Y<sub>7</sub>SbCl<sub>24</sub> (space group No. 146) by ML-r2SCAN+rVV10 -> formation energy -2.43 eV/atom